Surrogate-model predictions for materials that may not exist (not first-principles results):

- Fr$_2$KCrF$_6$ (Fm$\bar{3}$m, No. 225): ML-r²SCAN+U electron band mass 6.7 m₀
- SrCuHg$_2$F$_8$ (P$\bar{1}$, No. 2): ML-r2SCAN electron band mass 0.66 m₀
- KRb2Al3Hg6O12 (P21/c): ML-r²SCAN+rVV10 electron band mass 0.70 m₀
- Ge3As2Se3 (P21): ML-r²SCAN+rVV10 electron band mass 0.44 m₀
- K3LuAs2 (Ibam): ML-r²SCAN+rVV10 electron band mass 0.29 m₀
- Na$_2$SrTh$_2$Mo$_6$O$_{24}$ (P$\bar{1}$, No. 2): ML-r2SCAN electron band mass 12.0 m₀
- Rb$_3$Pb$_2$F$_7$ (I4/mmm, No. 139): ML-r2SCAN electron band mass 0.66 m₀
- Cr(C$_3$H$_6$O)$_2$(TeCNb)$_2$ (P$\bar{1}$, No. 2): ML-r²SCAN+rVV10 electron band mass 6.7 m₀
- BaTa2Ti2O8 (R3): ML-r²SCAN+U electron band mass 3.0 m₀
- K3NbPo4 (I-43m): ML-r²SCAN+rVV10 electron band mass 0.80 m₀
- MoAs$_2$Te$_2$O$_{10}$ (C2/c, No. 15): ML-r²SCAN+rVV10 electron band mass 2.8 m₀
- Rb$_{14}$Hf$_{14}$Be$_4$VS$_{40}$ (Cmce, No. 64): ML-r²SCAN+rVV10 electron band mass 2.13 m₀
- Li$_4$ZrGaAgSe$_5$ (P2$_1$, No. 4): ML-r2SCAN electron band mass 1.09 m₀
- KSn$_2$I$_4$Br (P2$_1$/c, No. 14): ML-r²SCAN+rVV10 electron band mass 0.54 m₀
- CdNbNpO$_6$ (P$\bar{3}$1c, No. 163): ML-r2SCAN electron band mass 13.6 m₀
- Sr2TeAt2 (P-3m1): ML-r²SCAN+rVV10 electron band mass 0.49 m₀